A fitted model's guesses for real and hypothetical materials (not simulated directly):

Calculations on Bi2GeO5(100) grown on trigonal Pr2O3(01-11) with ML-r2SCAN+rVV10 with HSE06 band edges (remark: 4f levels left out) yield a barrier height for holes going from Bi2GeO5 to Pr2O3 of -0.5 eV.
Calculations on ZnSiAs2(110) grown on Cu2O(110) with ML-r2SCAN+rVV10 with HSE06 band edges yield a barrier height for holes going from ZnSiAs2 to Cu2O of 0.3 eV.
Calculations on LiTaO3(11-20) grown on Ta3N5(110) with ML-r2SCAN+rVV10 with HSE06 band edges yield a barrier height for holes going from LiTaO3 to Ta3N5 of -2.4 eV.
With ML-r2SCAN+rVV10 with HSE06 band edges, we obtain for I41/a SrWO4(101) on P-3m1 MgBr2(0001) a barrier height for holes going from SrWO4 to MgBr2 of 1.2 eV.
Calculations on Te2SO7(010) grown on MgB4(100) with ML-r2SCAN+rVV10 with HSE06 band edges yield a barrier height for holes going from Te2SO7 to MgB4 of -4.6 eV.
Calculations on Pr2O2S(01-11) grown on GaP(110) with ML-r2SCAN+rVV10 with HSE06 band edges (remark: 4f levels left out) yield a barrier height for holes going from Pr2O2S to GaP of -1.4 eV.
With ML-r2SCAN+rVV10 with HSE06 band edges, we obtain for SiSe2(100) grown on Bi2GeTe4(0001) a barrier height for holes going from SiSe2 to Bi2GeTe4 of -1.2 eV.
With ML-r2SCAN+rVV10 with HSE06 band edges, we obtain for LaBr3(10-10) grown on SrTa2O6(101) a barrier height for holes going from LaBr3 to SrTa2O6 of 0.2 eV.
Calculations on CaIn2P2(0001) grown on BeTe(110) with ML-r2SCAN+rVV10 with HSE06 band edges yield a barrier height for holes going from CaIn2P2 to BeTe of 0.9 eV.
With ML-r2SCAN+rVV10 with HSE06 band edges, we obtain for BiAlO3(11-20) grown on RbN3(001) a barrier height for holes going from BiAlO3 to RbN3 of -0.2 eV.
Calculations on R-3m GeSb2Te4(0001) on Cmcm NaNdF4(010) with ML-r2SCAN+rVV10 with HSE06 band edges (remark: 4f levels left out) yield a barrier height for holes going from GeSb2Te4 to NaNdF4 of 4.7 eV.
With ML-r2SCAN+rVV10 with HSE06 band edges, we obtain for AgAlO2(10-10) grown on Cu2CdGeTe4(001) a barrier height for holes going from AgAlO2 to Cu2CdGeTe4 of -2.1 eV.